Machine-learning estimates, not calculations

* cubic BN, substitutional Y on the B site next to C at a site normally held by N: ML-predicted HSE06 (remark: shallow levels aren't counted) depth of the +3/+2 level below the CBM 5.71 eV
* diamond cubic Si (Fd-3m), Sr_Si-Co_i complex: ML-estimated HSE06 (remark: shallow levels aren't counted) charge transition level (+1/0) below the conduction band minimum 0.55 eV
* monoclinic HfO2, 1NN complex of substitutional Ta on the Hf site with the As_Hf substitutional defect: ML-estimated HSE06 (remark: shallow levels aren't counted) charge transition level (0/-2) below the conduction band minimum 1.09 eV
* wurtzite GaN (P63mc), Cd on Ga's site next to interstitial N: ML-estimated HSE06 (remark: shallow levels aren't counted) depth of the +2/+1 level below the CBM 2.41 eV